{"formula": "ordered SrIn0.5Al0.5", "sg": "Amm2, #38", "xc": "ML-r2SCAN meta-GGA", "bulk modulus [GPa]": 29.5}